Predictions of a model fitted to DFT (not first-principles results).

formula & symmetry & functional & electron effective mass including polaronic renormalisation [mₑ] \\
\hline
Mg5O(OH)8 & P-3m1 & ML-r²SCAN & 0.75 \\